Estimated by a model fitted to DFT

Cu$_3$Au(111) deposited on Ru(10$\bar{1}$1) by ML-r2SCAN+rVV10 -> work of separation 3.77 J/m²
R-3m NaLuS2(0001) on P-3m1 Tm2O2S(0001) by ML-r2SCAN+rVV10 -> work of separation 0.55 J/m²
Pm-3m CuAu3(100) on I4/mmm MoSi2(110) by ML-r2SCAN+rVV10 -> work of separation 3.15 J/m²
Fm-3m ScB12(110) on P-3m1 Ni2In3(01-11) by ML-r2SCAN+rVV10 -> work of separation 2.63 J/m²
PdCoO$_2$(01$\bar{1}$2) deposited on Nb$_2$Se$_3$(10$\bar{1}$) by ML-r2SCAN+rVV10 -> work of separation 0.66 J/m²
Ti$_2$GaN(0001) deposited on cubic BN(111)A by ML-r2SCAN+rVV10 (remark: this method failed a lab check: work of separation) -> work of separation 4.96 J/m²
TmTl(110) deposited on TiB$_2$(0001) by ML-r2SCAN+rVV10 -> work of separation 3.53 J/m²
Nb(111) deposited on InNbO$_4$(010) by ML-r2SCAN+rVV10 (remark: this method failed a lab check: work of separation) -> work of separation 2.7 J/m²